Estimated by a model fitted to DFT

Formula; Method; Remark; Work of separation [J/m²]
tetragonal Hf₂Si(101) on rhombohedral NiBr₂(0001); ML-predicted r2SCAN+rVV10; this method failed a lab check: work of separation; 0.6
Sr(001) deposited on RuO₂(100) (rutile structure); ML-predicted r2SCAN+rVV10; this method has passed no lab check, and failed one on pairs that react; 3.8
orthorhombic Cu₃Al(001) on trigonal Rb₂PtC₂(101̄0); ML-predicted r2SCAN+rVV10; this method failed a lab check: work of separation; 0.5
cubic Nb(111) on orthorhombic CrB(111); ML-predicted r2SCAN+rVV10; -; 4.5
Mo(110) deposited on SiC(110) (zinc blende structure); ML-predicted r2SCAN+rVV10; this method failed its lab check; 4
cubic PrCd(100) on orthorhombic TaNi₃(010); ML-predicted r2SCAN+rVV10; -; 3.6
cubic ErMg(110) on hexagonal Re(101̄1); ML-predicted r2SCAN+rVV10; -; 3.8
Tl(0001) deposited on CaWO₄(112) (scheelite structure); ML-predicted r2SCAN+rVV10; this method failed a lab check: a work of adhesion's change between two substrates; 0.4
cubic BN(111)A on trigonal SrSb₂O₆(112̄0); ML-predicted r2SCAN+rVV10; -; 2.7
cubic NiAl(110) on cubic TiIr₃(110); ML-predicted r2SCAN+rVV10; -; 4.8
Fm-3m Au(100) on P-43m Cu3TaS4(100); ML-predicted r2SCAN+rVV10; this method failed a lab check: work of separation; 1.1
Im-3m Li(100) on I-4 Zr3Te(100); ML-predicted r2SCAN+rVV10; -; 1.5
TiSi₂(010) (Fddd) on hexagonal Dy(0001); ML-predicted r2SCAN+rVV10; -; 2.9
cubic Al(110) on TiO₂(112) (I4₁/amd); ML-predicted r2SCAN+rVV10; this method failed a lab check: work of separation; 1.3
P4/mmm TiAl(001) on Pm-3m Pd3Sn(100); ML-predicted r2SCAN+rVV10; -; 5.5
La(001) deposited on ZnO(112̄0) (wurtzite structure); ML-predicted r2SCAN+rVV10; this method failed a lab check: a work of adhesion's change between two substrates; 2.3
cubic Yb(111) on cubic HfIr₃(110); ML-predicted r2SCAN+rVV10; -; 3.5
cubic Al(100) on cubic TiPtSn(110); ML-predicted r2SCAN+rVV10; this method failed a lab check: work of separation; 2.6
cubic ThRh₃(110) on tetragonal FePt(101); ML-predicted r2SCAN+rVV10; -; 3.7
cubic LaZn(110) on cubic Si(110); ML-predicted r2SCAN+rVV10; this method failed a lab check: work of separation; 2.8
cubic Pr₂O₃(110) on cubic CdS(110); ML-predicted r2SCAN+rVV10; -; 1.2
tetragonal NbP(101) on tetragonal Sn(110); ML-predicted r2SCAN+rVV10; -; 2
orthorhombic KAuO₂(010) on tetragonal ZnGeAs₂(101); ML-predicted r2SCAN+rVV10; -; 0.3
I41md TaAs(101) on P21/m PbTi3O7(001); ML-predicted r2SCAN+rVV10; this method failed a lab check: work of separation; 1.2